ML estimates for real and hypothetical materials.

[ML-r²SCAN] CaSi (calcium monosilicide) in #63: phonon band centre = 210 cm⁻¹
[ML-r²SCAN+rVV10 with HSE06 band edges] orthorhombic OsAs2(010)/tetragonal hafnium oxide (101) heterojunction: conduction-band offset (OsAs2 minus HfO2) = -2.40 eV